Neither calculated nor measured, every value below is a machine-learned model's estimate of what the named method would find. Some random noise has been added.

Based on ML-r2SCAN, the interfacial work of separation for the Rh(111)/Sr2TiO4(001) (K2NiF4 structure) junction incorporating an amount of B equivalent to 2/3 ML (remark: not checked against measurements) is estimated at 2.19 J/m².
Using ML-HSE06, we find that the pairing energy (isolated neutral defects minus neutral pair, positive if bound) for the first-neighbour pair formed by Mg on the Hf sublattice and Sn on the Hf sublattice in polar orthorhombic HfO2 is about 0.50 eV.
In this work, the defect-defect binding energy for an interstitial Cr atom paired with one Mo atom in an interstitial position at nearest-neighbour distance in polar orthorhombic HfO2 (remark: all defects neutral) at the ML-HSE06 level is 1.75 eV.
Note on the nearest-neighbour configuration of one Mo atom in place of a host In atom and the Ca_Ga substitutional defect in In0.5Ga0.5As, with In and Ga in alternate (001) planes (the real alloy is mostly random): pairing energy (isolated neutral defects minus neutral pair, positive if bound) with ML-HSE06 is 0.2 eV.
In the ML-HSE06 description of a defect pair in SiGe, ordered as zinc blende (the real alloy is random) with Ca occupying one Si site next to interstitial vanadium (remark: all defects neutral), the defect-defect binding energy is 2.13 eV.
